However they are worded, all statements below give machine-learned estimates of the named method's results, not calculations or measurements. Some random noise has been added.

With the ML-estimated DFT-r2SCAN functional, the interface segregation energy (lowest-energy interface site minus semiconductor bulk site) for an interstitial chromium atom at the plane of contact between Zr5Ge3 (Mn5Si3 type) and Si (111) (remark: an idealized interface) works out to -2.3 eV.
[ML-estimated DFT-HSE06] The binding energy of the complex (neutral defects, positive if bound) for Se on O's site next to interstitial S in hexagonal La2O3 (P-3m1) is 0.6 eV.
The ML-estimated DFT-HSE06 binding energy Eb for neutral pair from neutral constituents (energy released on pairing) for an interstitial carbon atom complexed with a missing germanium atom (C_i–v_Ge) in zinc-blende Si0.5Ge0.5 (an ordered alloy) is about 3.4 eV.
The ML-estimated DFT-r2SCAN result for the segregation energy (negative when the best interface site is more stable than a site inside the semiconductor) of an interstitial nitrogen atom at the boundary between Si3Ge (001) and a film of Y2Zr2O7 (remark: an idealized interface; a learned potential made the glass) is -1.1 eV.
The ML-estimated DFT-r2SCAN prediction for the interfacial segregation energy (energy at the preferred interface site, taking the semiconductor interior as zero) of a single phosphorus atom replacing Ge at the interface between Ni2Ge (Co2Si type) and Ge (110) (remark: an idealized interface) is -1.3 eV.
Note that the ML-estimated DFT-r2SCAN dopant segregation energy for substitutional aluminum on the Si site at an interface site in the ScAg (relaxed from COD 1509537)/Si (110) stack (remark: an idealized interface) is -1.1 eV.
